Surrogate-model predictions

At the surrogate r2SCAN+rVV10 level, P4/nmm Ta2Se(001) on P42/mnm TiO2(100) (remark: this method failed a lab check: work of separation) shows a work of separation per unit area of 0.4 J/m².

According to surrogate r2SCAN+rVV10, Sn (100) with a ScAl3 (110) overlayer has a work of separation per unit area of 1.9 J/m².

According to surrogate r2SCAN+rVV10, I-42d CuGaTe2(110) on F-43m LiAlGe(110) has a work of separation per unit area of 1.4 J/m².

According to surrogate r2SCAN+rVV10, RuP2 (101) with a Pd (100) overlayer (remark: this method failed a lab check: work of separation) has a work of separation per unit area of 3.4 J/m².

According to surrogate r2SCAN+rVV10, TiO2 (101) (P4_2/mnm) with a Ti3Al (10-10) overlayer (remark: this method failed a lab check: work of separation) has a work of separation per unit area of 3.5 J/m².

At the surrogate r2SCAN+rVV10 level, Sn (110) with a CoSn2 (101) overlayer shows a work of separation per unit area of 1.5 J/m².

At the surrogate r2SCAN+rVV10 level, TaN (11-20) (P-6m2) with a Pt2B (10-10) overlayer shows a work of separation per unit area of 4.4 J/m².

At the surrogate r2SCAN+rVV10 level, Pm-3m NdZn(110) on P-62m TaN(10-10) shows a work of separation per unit area of 3.4 J/m².